ML-r2SCAN+rVV10 predicts that NaSc2Sn3Se8 (P-3m1, #164) has a cohesive energy of 3.98 eV atom⁻¹.

ML-r2SCAN+rVV10 predicts that K2TiBr5Cl (I4mm, #107) has a ΔEf with SOC of -1.74 eV atom⁻¹.

ML-HSE06 with spin–orbit coupling gives the interface of indium phosphide with AlxGa1−xSb (x = 0.375) on a (110) AlAs0.6875Sb0.3125 substrate an estimated energy gap of the second layer of 0.73 eV.

ML-r2SCAN+rVV10 and r2SCAN gives HgZnAsI (Pna2_1, #33) an e⁻ polaron eff. mass of 0.160 m0.

ML-vdW-DF-cx gives SbTeS4 (C2/m, #12) a density of states at the Fermi energy of 0.400 per eV per atom.

ML-r2SCAN+rVV10 predicts that silver bismuth selenide (R-3m, #166) has an elastic stiffness C13 of 50 GPa.

ML-r2SCAN gives GdMn4Si (P6/mmm, #191) an E(lowest non-FM order) − E(FM) of -165 meV per magnetic atom.

ML-r2SCAN+rVV10 gives Cs2PrBr5 (Pnma, #62) (300 K) an anharmonic phonon linewidth as a percentage of phonon frequency (weighted by heat capacity) of 5.07.

ML-r2SCAN predicts that CsRbGdLuO4 (Pmma, #51) has a sum of infrared (IR) band intensities of 4857 km/mol.

ML-r2SCAN predicts that InMgNGa2 (Imm2, #44) has a wavelength of the dip in R(λ) of 543 nm.

ML-r2SCAN+rVV10 predicts that amorphous Si5As8Te73S14 (remark: a learned potential made the glass) has an average CN of 2.3.

ML-r2SCAN gives Ca3LaAcO6 (R-3c, #167) a vibrational free energy at 100 K of 43.0 meV/atom.

ML-r2SCAN predicts that Hf5Ta5Mn8Ni2 (Cmmm) has an elastic stiffness C13 of 103 GPa.

ML-r2SCAN gives Sc5Nb2N8 (Cmcm) a density of states at the Fermi energy of 0.125 per eV per atom.

ML-r2SCAN gives Hf3IrN (R-3c) an imaginary part of the dielectric constant due to interband transitions at 1.25 eV of 23.8.

ML-r2SCAN+rVV10 predicts that Ba2CuI2 (P1, #1) has a cohesive energy of 3.53 eV atom⁻¹.